Estimates, from a fitted model

Columns: ML-estimated fundamental band gap [eV]; ML-estimated shear modulus G [GPa]; ML-estimated bulk modulus K [gigapascals]; ML-estimated dielectric constant; ML-estimated point of fusion [K]
Ce$_{3}$Si$_{2}$S$_{7.94}$Se$_{0.06}$Cl, 2.7, 26.0, 56, 12, 1600
CaMg$_{0.4}$Zn$_{1.6}$N$_{2}$, 2.1, 81, 121, 20, 1600
K$_{7.2}$Rb$_{0.8}$CeSi$_{6}$O$_{18}$, 4.2, 27.9, 53, 6.6, 1300
Li$_{3}$MnIn$_{5}$HgSe$_{11}$, 1.9, 15.4, 36.3, 11, 1100
Pb$_{0.99}$SSi$_{0.01}$, 0.45, 29.3, 53, 210, 1300
Cs$_{3}$Sb$_{1.8}$Bi$_{0.2}$Cl$_{9}$, 2.9, 7.4, 13.7, 12, 890
Tb3TmB4O12, 6.3, 69, 162, 12, 1900
Ba$_{4}$Si$_{3}$S$_{9}$Cl$_{2}$, 3.8, 15.8, 32.3, 9, 1300
SrNd$_{2}$Ti$_{3}$O$_{10}$ (C222, No. 21), 3.3, 80, 148, 58, 2000
Ba$_{0.92}$Sr$_{0.08}$Yb$_{2}$Se$_{4}$, 1.8, 25.8, 56, 15, 1700
Zr$_{2}$N$_{2}$Se$_{0.9}$Te$_{0.1}$ (P6$_{3}$/mmc, No. 194), 2.3, 77, 154, 23, 2400
BiSbS$_{0.78}$Te$_{0.22}$Se$_{2}$, 0.59, 18.2, 38.7, 130, 900
RbPrZnTe$_{3}$, 1.7, 12.5, 20.6, 12, 1300
ZnCd10GeSe11S2, 1.8, 16.6, 49.7, 10, 1300
K$_{2}$SeO$_{0.72}$S$_{3.28}$, 2.4, 8.7, 15.6, 7.6, 550
Cu$_{0.45}$Ag$_{0.5}$In$_{0.18}$Ce$_{0.82}$Se$_{2}$, 1.3, 24.0, 61, 18, 1400